Fe1 Ir12 Pt3 (#123) by ML-r²SCAN → formation energy 0.00 eV/atom
Sc2 Te1 (#12) by ML-r2SCAN+rVV10 → formation energy -0.90 eV/atom
AgGaIBr3 (R3c) by ML-r2SCAN+rVV10 → formation energy -0.68 eV/atom
Ir6ZnTaGa4 (P4mm) by ML-r²SCAN → formation energy -0.47 eV/atom